Compound; Space group; System; Theory; Remark; Result
Ca₂IrO₆Sb; Cmc2₁, #36; T = 300 K; ML-r2SCAN+U; -; four phonon percent of heat carrying phonons scattering 7
CuIr₂Sb; I4/mmm, #139; -; ML-DFT (r2SCAN); -; reflectance (650 nm) 52 %
AcBi₂K₃S₆; P1̄, #2; -; ML-r2SCAN+rVV10; -; density 4.6 g/cm³
Ru(0001)/anti-CdI2-type Nb₂C(011̄1); -; -; ML-r2SCAN+rVV10; this method failed a lab check; contact angle 65 degrees
P63/mmc Nb2AlC(0001) on P42/n Nb3Si(100); -; -; ML-r2SCAN+rVV10; -; shortest distance across 2.6 Å
MnSn₁₅; P6̄m2, #187; -; ML-DFT (r2SCAN); -; elastic constant (C13) 33 GPa
Sc₄Si₃Sr₂Zn; P4̄m2, #115; -; ML-DFT (r2SCAN); -; reflectance (550 nm) 45 %
AuMoNi₂; Cmcm, #63; -; ML-DFT (r2SCAN); -; magnetisation 0.05 T